Machine-learning estimates, not calculations

| Crystal | Space group | System | Functional | Remark | Result |
|---|---|---|---|---|---|
| rutile GeO2 | - | complex of a Ba_Ge substitution and substitutional Zn on the Ge sublattice | surrogate HSE06 | - | binding energy in the neutral charge state 1.83 eV |
| SiC | F-43m | vacancy-assisted N on Si sites (with V_Si) in the +2 charge state, 3C | ML-predicted HSE06 | - | migration energy 7.46 eV |
| monoclinic HfO2 | - | niobium replacing a hafnium atom paired with interstitial chromium | ML-estimated HSE06 | shallow levels aren't counted | E(0/-1) − E_VBM 4.44 eV |
| GaN | - | substitutional Ti impurity at the Ga site next to interstitial vanadium | ML-predicted HSE06 | - | binding energy of the complex for Fermi energy at the valence band edge (isolated defects minus complex) -1.29 eV |
| tetragonal ZrO2 | - | interstitial Sc carrying total charge +3 | ML-predicted HSE06 | - | rate-limiting migration barrier 2.39 eV |
| theta-Al2O3 | - | complex of As substituting for Al and interstitial Cu | surrogate HSE06 | - | pair binding energy at total charge +4 -1.74 eV |
| diamond (C) | - | complex of the K interstitial and Te substituting for C at nearest-neighbour separation | ML-estimated HSE06 | - | neutral binding energy 1.11 eV |
| C-type Y2O3 | - | Fe interstitial with the Cl_O substitutional defect as its nearest neighbour | estimated HSE06 | shallow levels aren't counted | ε(+3/+2) − E_V 1.87 eV |
| beta-Ga2O3 | - | C_O-Nb_Ga pair | ML-predicted HSE06 | - | defect-pair binding energy for C_O(0) + Nb_Ga(+2) → C_O–Nb_Ga(+2) 0.31 eV |
| InGaZnO4 | P2/m | Ca migration by the interstitial mechanism, ordered crystalline, charge +2 | ML-estimated HSE06 | - | kinetic barrier to long-range diffusion 1.09 eV |
| hexagonal La2O3 | P-3m1 | complex of a Cl atom occupying an O site and a La vacancy | ML-HSE06 | shallow levels aren't counted | E(0/-2) − E_VBM 1.64 eV |
| hafnon (HfSiO4) | - | complex of As at a Hf site and Mg substituting for Si | ML-estimated HSE06 | - | reaction energy gain for As_Hf(+1) + Mg_Si(+1) → As_Hf–Mg_Si(+2) 0.86 eV |
| diamond cubic Si | Fd-3m | nearest-neighbour configuration of an interstitial Cl atom and substitutional Pd on the Si site | ML-predicted HSE06 | - | binding energy when E_F lies at mid-gap 0.98 eV |
| wurtzite AlN | - | Ti occupying one Al site and substitutional Na on the Al site on neighbouring sites | ML-HSE06 | shallow levels aren't counted | E(+1/0) − E_VBM 0.76 eV |
| germanium | - | single N interstitial and O at an interstitial site on neighbouring sites | estimated HSE06 | - | binding energy (positive if they attract) (N_i(+1) + O_i(0) → N_i–O_i(+1)) 1.35 eV |
| low quartz (SiO2) | - | interstitial Cr with B on the Si sublattice as its nearest neighbour | ML-predicted HSE06 | shallow levels aren't counted | 0/-1 level below the conduction band minimum 1.58 eV |
| h-BN | P63/mmc | Sb_B-Si_B pair | estimated HSE06 | - | fixed-charge binding energy (q = +3) -1.61 eV |
| zinc-blende InP | - | Cu_In-Si_In complex | ML-HSE06 | - | binding energy (positive if they attract) (Cu_In(0) + Si_In(+1) → Cu_In–Si_In(+1)) 0.2 eV |
| wurtzite ZnO | - | Ni_Zn-O_i pair | ML-HSE06 | - | charge-conserving binding energy for Ni_Zn(0) + O_i(+1) → Ni_Zn–O_i(+1) 0.42 eV |
| HfZrO4 | Pc | S on O's site next to interstitial Mn, an ordered alloy | estimated HSE06 | shallow levels aren't counted | transition level for -2/-3 relative to the VBM 5.44 eV |